Compound  Space group  Case  Functional  Result
RbRuCl₆  P2/m, No. 10  -  ML-r2SCAN+rVV10  hole density of states mass 5 m_e
Cr2Mo4O9  Pbcn  at 300 K  ML-r2SCAN+U  four phonon percent of heat carrying phonons scattering 2.1
Ca₂AuP₂O  P1̄, No. 2  for T = 300 K  ML-r2SCAN  frequency below which heat is carried (90%) 181 cm-1
monoclinic SrBi₂O₄ (100)/orthorhombic Ba₅Sb₄ (201) stack, lattice match 2  -  -  ML-r2SCAN+rVV10 with HSE06 band edges  conduction offset (film less substrate) 0.3 eV